# ML estimates for materials that may not exist

We ran ML-DD-RSH-CAM on the point defect V_Cs in Cs1 F6 Gd1 Rb2 (space group C2/m) (remark: further charges may be stable) and found that its charge-state transition level (+/0) referenced to the VBM is 2.61 eV. We ran ML-r²SCAN+rVV10 on Ti10Se90 glass (remark: a learned potential made the glass) and found that its formation energy E_f is -0.13 eV atom⁻¹. When the point defect N_Se in Cu1 La1 Se2 (space group P2_1/c) (in the growth that favours it most) is calculated with ML-r²SCAN with HSE06 band edges (remark: further charges may be stable), the defect formation energy at mid-gap is 2.77 eV. We ran ML-DFT-r2SCAN on Ag1 Ge1 S3 Ta1 Te1 (space group Cc) (remark: without LO-TO splitting) and found that its top zone-centre optical mode is 402 1/cm. When the point defect N_Si in antifluorite magnesium silicide is calculated with ML-DD-RSH-CAM (remark: further charges may be stable), the charge-state transition level (+/0) referenced to the VBM is 0.43 eV. We ran ML-r²SCAN+rVV10 on 60Ga2O3–36Bi2O3–4Ta2O5 glass (mol%) (remark: a learned potential made the glass) and found that its elastic modulus is 69 GPa. We ran ML-r²SCAN+rVV10 on monolayer ZrSe3 on Au(111) and found that its unrelaxed work of separation W_sep is 0.87 J m⁻². We ran ML-r²SCAN+rVV10 on In1 Se3 Y4 (space group P-1) and found that its bulk modulus is 71 GPa.